Surrogate-model predictions

Q: What does ML-estimated HSE06 hybrid DFT give for a Cu–Cu defect pair (Cu_i–Cu_i) in monoclinic hafnia?
A: The binding energy of the complex (Cu_i′ + Cu_i′ → (Cu_i-Cu_i)′′, positive if bound) is 0.46 eV.